Rough figures, taken from calculations and perturbed at random.

Property: upper bound on the migration barrier (in all three dimensions); system: migration of the Zr interstitial in bulk 2H-MoS₂ (q = 0) (remark: In r2SCAN a form with the displaced host atom further from the guest, or the host further rearranged, lies up to 0.3 eV below the lowest compact form); approximate DFT-r2SCAN value: about 2.7 eV.
In this work, the electron barrier from the first layer into the second for the junction between In₀.₀₆₂₅Al₀.₄₃₇₅Ga₀.₅As₀.₆₈₇₅Sb₀.₃₁₂₅ and In₀.₄₃₇₅Al₀.₅₆₂₅As grown on InP(110) at the approximate HSE06 + SOC level is about -0.1 eV.
Turning to migration of the N interstitial in bulk 2H-MoS₂ (q = 0, unpaired electrons: 1), the approximate DFT-HSE06 migration barrier (within the (0 0 1) plane) amounts to about 2.8 eV.
Based on approximate HSE06 + SOC, the segregation energy from the bulk for substitutional P on Si site 3 (1 Ge and 3 Si neighbours) in plane 5 of the a-Ti₀.₅₀(Si,Ge)0.50/Si₀.₅Ge₀.₅ contact (wide sample 3) is estimated at about -1.00 eV.
